Values estimated by a neural network for known or invented materials (not calculations)

ML-r2SCAN+rVV10 gives glassy Al–B–Ba–O (19.7 at.% Al, 13 at.% B, 9.2 at.% Ba and 58.2 at.% O) (remark: a learned potential made the glass) a density of 3.43 g/cm^3. ML-r2SCAN+rVV10 predicts that glassy Hf–Te–Ti–O (13.7 at.% Hf, 10 at.% Te, 9.7 at.% Ti and 66.7 at.% O) (remark: a learned potential made the glass) has a density of 6.53 g/cm^3.